A (111) slab of Al₄Be₁₅O₂₁ (Cm) was studied in ML-r²SCAN, where its surface energy equals 1.67 J/m2. Within ML-r²SCAN, a neutral O vacancy in TiSnO4 (I41/amd) (O-rich) is found to have a formation energy of 3.66 eV. Within ML-r²SCAN, Fe₁₈Ni₂Ge₅Ir₃Ru₁₂ (Pmm2) is found to have a predicted band gap of 0.00 eV. Zn₄IrNi₃ (P4/mmm) was studied in ML-r²SCAN, where its phonon-limited resistivity at 300 K equals 6.8 μΩ cm.